Estimates, from a fitted model

Columns: ML-estimated band-gap energy [eV]; ML-estimated Debye temperature [K]; ML-estimated formation energy [eV/atom]; ML-estimated linear expansion coefficient [10⁻⁶/K]
BiSBr0.57Cl0.43 = 1.85 155 -0.64 21
Sn0.42Ge0.58Sb2Te4 = 0.38 173 -0.18 19
CsCdGe3N3O3 = 3.33 349 -1.02 7.0
KS6BiPt2 = 1.32 187 -0.51 17
Al0.02Ga1.98GePbSe6 = 1.97 189 -0.57 10
Ba2HfMoO6 = 1.21 465 -3.14 7.5
HgYSe2Br = 2.16 156 -1.35 19
SiC2S2O8F2 = 6.52 290 -1.61 27